Estimates for ideal, clean interfaces

When a Ru (0001)/aluminium diboride-structured YB2 (10−11) stack is calculated with ML-estimated r²SCAN+rVV10 (remark: this method has passed no lab check, and failed one on pairs that react), the interfacial work of separation is 3.93 J/m^2.

We ran ML-estimated r²SCAN+rVV10 on BAs (100) on a CaIr2P2 (10-10) substrate and found that its interfacial work of separation is 2.13 J/m^2.

We ran ML-estimated r²SCAN+rVV10 on Fd-3m Fe3O4(110) on Fm-3m Au(110) and found that its interfacial work of separation is 1.61 J/m^2.

We ran ML-estimated r²SCAN+rVV10 on Hf3Ge (110) on a LuS (100) substrate and found that its interfacial work of separation is 2.74 J/m^2.

When PaIr3 (100) on a BiS2 (10-1) substrate is calculated with ML-estimated r²SCAN+rVV10 (remark: this method failed a lab check: work of separation), the interfacial work of separation is 3.24 J/m^2.

When AuZn (110) on a CuInO2 (01-12) substrate is calculated with ML-estimated r²SCAN+rVV10 (remark: this method failed a lab check: work of separation), the interfacial work of separation is 1.2 J/m^2.

We ran ML-estimated r²SCAN+rVV10 on Au (110) on a FePt (101) substrate and found that its interfacial work of separation is 2.57 J/m^2.

When AuSn (0001) on a Cu3Al (100) substrate is calculated with ML-estimated r²SCAN+rVV10, the interfacial work of separation is 2.07 J/m^2.

We ran ML-estimated r²SCAN+rVV10 on Fd-3m SrPd2(100) on Cmc21 Bi2GeO5(100) (remark: this method failed a lab check: work of separation) and found that its interfacial work of separation is 1.65 J/m^2.

We ran ML-estimated r²SCAN+rVV10 on Y3Ge5 (010) on a SbI3 (01-12) substrate (remark: this method failed a lab check: work of separation) and found that its interfacial work of separation is 1.13 J/m^2.

We ran ML-estimated r²SCAN+rVV10 on CuS (0001) on a Bi2O2Se (112) substrate (remark: this method failed a lab check: work of separation) and found that its interfacial work of separation is 0.81 J/m^2.